La5PtAg4 (space group P4/mmm, No. 123) by ML-HSE06 → predicted electronic band gap 0.00 eV
LaMn2Ge2 (space group P2_1/m, No. 11) by ML-HSE06 → predicted electronic band gap 0.00 eV
RbNaGa2H8 (space group R-3, No. 148) by ML-HSE06 → predicted electronic band gap 6.20 eV
CdZn4O5 (space group P2_1, No. 4) by ML-HSE06 → predicted electronic band gap 2.03 eV
AgAl3Cr8Se16 (space group P-4m2, No. 115) by ML-HSE06 → predicted electronic band gap 0.00 eV
Cr8AsSe3S3 (space group R-3m, No. 166) by ML-HSE06 → predicted electronic band gap 0.00 eV
Zn4CrZr3As16O48 (space group P1, No. 1) by ML-HSE06 → predicted electronic band gap 2.62 eV
ScInBN3 (space group P1, No. 1) by an ML model of an optimally tuned hybrid with spin-orbit coupling → predicted electronic band gap 3.36 eV
Zr2Pb6SeS5 (space group P2/m) by ML-HSE06 → predicted electronic band gap 0.00 eV
Cu2Ag2AuZn2 (space group Immm) by ML-HSE06 → predicted electronic band gap 0.00 eV
TlCoF3 (space group R-3, No. 148) by ML-DD-r2SCANH with spin-orbit coupling → predicted electronic band gap 4.95 eV
NbMoO5(OH) (space group P-1, No. 2) by ML-HSE06 → predicted electronic band gap 3.86 eV
Ta3Nb6VO25 (space group I-4) by ML-HSE06 → predicted electronic band gap 3.63 eV
NaV3O8 (space group P-3m1, No. 164) by ML-HSE06 → predicted electronic band gap 2.99 eV
NbOsZn (space group Pnma) by ML-HSE06 → predicted electronic band gap 0.00 eV
Cs2AgLaCl6 (space group Fm-3m, No. 225) by ML-HSE06 → predicted electronic band gap 5.40 eV
CaNiIr2Au4 (space group Cm, No. 8) by ML-HSE06 → predicted electronic band gap 0.00 eV
Li4Nb3V3Sb2O16 (space group Cm) by ML-HSE06 → predicted electronic band gap 1.73 eV
Mn4Fe3S7 (space group Cmme, No. 67) by ML-HSE06 → predicted electronic band gap 1.76 eV
Si14H11CrNO2 (space group P-1, No. 2) by ML-HSE06 → predicted electronic band gap 1.91 eV
Rb4KReO6 (space group P-1, No. 2) by ML-HSE06 → predicted electronic band gap 3.63 eV
Ni2Ga2O5 (space group P4/mmm, No. 123) by ML-HSE06 → predicted electronic band gap 1.82 eV
Li4Sc3HgBiSe9 (space group P1) by ML-HSE06 → predicted electronic band gap 2.01 eV
YTiTaO6 (space group P-1, No. 2) by ML-HSE06 → predicted electronic band gap 5.13 eV